Formula & Symmetry & Case & Functional & Result \\
\hline
YRu2Pt4In intermetallic & R-3m & - & ML-r2SCAN meta-GGA & predicted band gap 0.00 eV \\
KNaAuP & P21/m & (101) surface & ML-r2SCAN meta-GGA & ionization energy 2.39 eV \\